According to ML-r²SCAN+rVV10, Fm-3m K2Se(110) on P6/mmm ThNi2(0001) (remark: this method failed a lab check) has a work of interfacial separation of 1.2 J m-2.
At the ML-HSE06 + spin-orbit coupling level, the interface of In0.25Al0.6875Ga0.0625As0.4375P0.5625 with Ge grown on Ge(001) (remark: this method failed a lab check) shows a valence band step from the second layer to the first layer of -1.2 eV.
At the ML-r²SCAN+U+rVV10 level, K2Ni(CO3)2·4H2O (P21/c) shows a shear elastic modulus of 13 GPa.
According to ML-r²SCAN+rVV10, melt-quenched amorphous (SiO2)0.87(B2O3)0.079(P2O5)0.051 (remark: a learned potential made the glass) has a mass per unit volume of 2.2 g/cm^3.
According to ML-r2SCAN meta-GGA, GdMn12NiSn3Pd (Cm, monoclinic) has a predicted VBM–CBM gap of 0.0 eV.
At the ML-r²SCAN+rVV10 level, As4O7Se (P-1, triclinic) shows an electron effective mass m* of 1.3 m₀.
According to ML-r2SCAN meta-GGA, the Nb5Cu(113) surface (Cmmm, orthorhombic) has a specific surface energy of 2.3 J m-2.
At the ML model of a dielectric-dependent hybrid + spin-orbit coupling level, the interface of Ba0.5Sr0.5TiO3 with KNbO3 grown on Ba0.5Pb0.5Hf0.25Sn0.75O3(001) (remark: this method failed a lab check) shows a valence band step from the second layer to the first layer of 0.1 eV.
According to ML-r²SCAN+rVV10, the Cs4ZnSb2(101) surface (Fmm2, orthorhombic) has a specific surface energy of 0.2 J m-2.
At the ML-r²SCAN+rVV10 level, YAgSn2S4 (P2/m, monoclinic) shows an electron effective mass m* of 0.4 m₀.
At the ML-r2SCAN meta-GGA level, melt-quenched amorphous Ge36Te49Se15 (remark: a learned potential made the glass) shows a total dielectric constant (electronic + ionic) of 22.
At the ML-r²SCAN+rVV10 level, melt-quenched amorphous (HfO2)0.56(PbO)0.36(SiO2)0.08 (remark: a learned potential made the glass) shows a Young's modulus E of 73 GPa.
At the ML-r²SCAN+rVV10 level, SnSeS (P3m1, trigonal) shows an average LTC at 300 K excluding isotope scattering, from r2SCAN Boltzmann transport calculations of 9 W/mK.
At the ML-r²SCAN+rVV10 with HSE06 band edges level, As on Sb's site in Cs2SbAs2 (Fmmm) (in the growth that favours it most) (remark: further charges may be stable) shows a formation energy for EF in the middle of the band gap of -0.1 eV.
According to ML-r²SCAN with HSE06 band edges, NbRh on AlSb(110) (remark: this method failed a lab check) has an Ec − EF at the interface of 0.9 eV.
At the ML-r2SCAN meta-GGA level, amorphous Ta45Fe28Te27 oxide (remark: a learned potential made the glass) shows a total dielectric constant (electronic + ionic) of 18.